Values estimated by a neural network for materials that may not exist:

- K6Na2Pu3Th3S16 (space group P2_1): ML-r²SCAN+rVV10 effective mass of a hole (m*h) 4.3 m_0